The following values are all machine-learning estimates of the named functional's results, rather than calculations or measurements. Some random noise has been added.

The estimated r2SCAN data give the interface segregation energy (referenced to the dopant inside the semiconductor, negative if the best interface site attracts it) for an interface between IrSi and SiGe(001) containing the Mg-on-Si substitution (remark: an idealized interface) as about -2.3 eV.
Within estimated r2SCAN, the segregation energy (final minus initial energy as the dopant leaves the semiconductor interior for the best interface site) for one As atom in place of a host Si atom at the junction of Na and Si(001) (remark: an idealized interface) comes to about -1.5 eV.
For the dopant segregation energy (best interface site relative to the semiconductor interior, negative if the interface is preferred) for B substituting for Si at the interface of SiGe(110) with an overlayer of NiGe (remark: an idealized interface), the estimated r2SCAN value is -0.43 eV.
Note that the estimated r2SCAN bulk-to-interface segregation energy for Sn substituting for Si at an interface site in the RuO2/Si(110) stack (remark: an idealized interface) is -0.38 eV.
Within the estimated r2SCAN approximation, the interfacial segregation energy for VRh (relaxed from COD 1523175) on Ge(001) with the As-on-Ge substitution at the interface (remark: an idealized interface) takes the value -1.1 eV.
With estimated r2SCAN, the bulk-to-interface transfer energy (dopant energy at the best interface site minus that in the semiconductor) for a single Te atom replacing Si at the boundary between SiGe(001) and a film of Ti3Sb (relaxed from COD 1531827) (remark: an idealized interface) is -2.3 eV.
For an interface between NbIr (relaxed from COD 2310164) and Si(001) containing an extra Pt atom between lattice sites (remark: an idealized interface), the interface segregation energy (lowest-energy interface site minus semiconductor bulk site) at the estimated r2SCAN level of theory is -2.4 eV.
Note on the Mo_i defect at the Si(001) face beneath a layer of Rh (fcc) (remark: an idealized interface): segregation energy (dopant energy at the best interface site minus that inside the semiconductor) with estimated r2SCAN is -2.76 eV.
Going by estimated r2SCAN, the interfacial dopant segregation energy for Se substituting for Si placed at the Er2Pt-on-Si(001) interface (remark: an idealized interface) should be -3.49 eV.
The estimated r2SCAN value of the bulk-to-interface transfer energy (dopant energy at the best interface site minus that in the semiconductor) for the V (bcc)/Ge(001) heterointerface hosting substitutional Bi on the Ge site (remark: an idealized interface) is -1.0 eV.
System: an extra Zr atom between lattice sites sitting between the amorphous Al0.7Ca0.3O1.35 film and the SiGe3(001) surface (remark: an idealized interface; a learned potential made the glass); functional: estimated r2SCAN; segregation energy (final minus initial energy as the dopant leaves the semiconductor interior for the best interface site): -5.8 eV.
In the case of the amorphous Y0.6B0.4O1.5/Si(001) interface with a single Ru interstitial (remark: an idealized interface; a learned potential made the glass), the interface segregation energy (lowest-energy interface site minus semiconductor bulk site) from estimated r2SCAN is -0.4 eV.
With estimated r2SCAN, the segregation energy (negative when the best interface site is more stable than a site inside the semiconductor) for the CaAl2 (relaxed from COD 1010450)/Si(001) heterointerface hosting the Ti interstitial (remark: an idealized interface) is -0.80 eV.
Within the estimated r2SCAN approximation, the minimum segregation energy (interface minus semiconductor interior, at the most favourable site) for a single Cu interstitial at the boundary between Si(001) and a film of amorphous Sc0.9Al0.1O1.5 (remark: an idealized interface; a learned potential made the glass) takes the value about -0.5 eV.
Density functional theory with estimated r2SCAN puts the bulk-to-interface transfer energy (dopant energy at the best interface site minus that in the semiconductor) for interstitial F at the plane of contact between amorphous Al0.9Mg0.1O1.45 and SiGe(001) (remark: an idealized interface; a learned potential made the glass) at -1.1 eV.
The estimated r2SCAN functional places the segregation energy (negative when the best interface site is more stable than a site inside the semiconductor) for substitutional Ge on the Si site at the boundary between Si(001) and a film of amorphous Sc0.9Hf0.1O1.55 (remark: an idealized interface; a learned potential made the glass) at -0.27 eV.
Evaluating the energy of segregation (dopant at the optimal interface site minus dopant in the semiconductor) for the Sb_Si substitutional defect at the Si(110) face beneath a layer of TaB (remark: an idealized interface) with estimated r2SCAN gives -0.88 eV.
